Surrogate-model predictions.

ML-r²SCAN+rVV10 run on a-Si₂₇.₉Al₄.₅La₂.₁O₆₅.₆ (remark: a learned potential made the glass) finished: E_form = -3.04 eV/atom
ML-r²SCAN+rVV10 run on amorphous Ge28Ta44Se28 (remark: a learned potential made the glass) finished: E_form = -0.34 eV/atom
ML-r²SCAN+rVV10 run on a-La₃₀.₈Y₁₁Si₂.₂O₃₄.₂N₂₁.₉ (remark: a learned potential made the glass) finished: E_form = -2.74 eV/atom
ML-r²SCAN run on amorphous CoPC alloy (atomic ratio Co:P:C = 80:18:2) (remark: a learned potential made the glass) finished: E_form = -0.05 eV/atom
ML-r²SCAN+rVV10 run on amorphous B58Ca42 oxynitride with 62% N (remark: a learned potential made the glass) finished: E_form = -1.90 eV/atom
ML-r²SCAN+rVV10 run on a-Ti₂₂.₉Hf₆.₅Sc₄.₈O₆₅.₉ (remark: a learned potential made the glass) finished: E_form = -3.47 eV/atom
ML-r²SCAN+rVV10 run on a-Ti₂₄.₃Zr₉O₆₆.₇ (remark: a learned potential made the glass) finished: E_form = -3.41 eV/atom
ML-r²SCAN run on amorphous FeCuP alloy (atomic ratio Fe:Cu:P = 53:29:18) (remark: a learned potential made the glass) finished: E_form = -0.03 eV/atom
ML-r²SCAN+rVV10 run on a-La₃₆.₄Ba₄.₅O₅₉.₁ (remark: a learned potential made the glass) finished: E_form = -3.56 eV/atom
ML-r²SCAN+rVV10 run on a-SiAsSbTe (atomic ratio Si:As:Sb:Te = 4:20:21:55) (remark: a learned potential made the glass) finished: E_form = 0.05 eV/atom
ML-r²SCAN+rVV10 run on a-Y₂₄.₇Al₂₀.₂O₃₀.₃N₂₄.₈ (remark: a learned potential made the glass) finished: E_form = -2.61 eV/atom
ML-r²SCAN+rVV10 run on a-Si₂₆.₅Sr₉.₈La₄.₅O₃₉.₁N₂₀.₂ (remark: a learned potential made the glass) finished: E_form = -2.51 eV/atom